Estimated by a model fitted to DFT

## polar orthorhombic HfO2, S_O-Sr_Hf complex
ML-estimated HSE06 results
binding energy for E_F pinned at the host's own trapped hole's level: 0.9 eV

## SiC, Mn on interstitial sites in charge state 0, 3C
surrogate r2SCAN results
migration barrier: 2.52 eV

## α-Al2O3, interstitial I atoms [-1]
estimated HSE06 results
kinetic barrier to long-range diffusion: 1.65 eV

## wurtzite AlN [P63mc], nearest-neighbour pair of Y on the Al sublattice and a single O interstitial
ML-estimated HSE06 results
remark: shallow levels aren't counted
ε(0/-2) referenced to the valence band edge: 3.01 eV